Rough figures, taken from calculations and perturbed at random

## wurtzite AlN (P63mc), Hf_Al-H_i pair
approximate HSE06 results
+2/0 level, VBM-referenced: 2.37 eV

## monoclinic HfO2, Lu_Hf-Cu_i pair
approximate HSE06 results
thermodynamic 0/-2 level above the valence band: 5.26 eV

## zinc-blende GaAs, nearest-neighbor pair of Zn substituting for Ga and a Ga atom occupying an As site
approximate HSE06 results
location of ε(-1/-2) above the valence band edge: 0.72 eV

## θ-Al2O3, Al monovacancy as a nearest neighbour of N on the O sublattice
approximate HSE06 results
remark: N_O–v_Al can rearrange into a lower defect
transition level above valence band (+1/0): 2.27 eV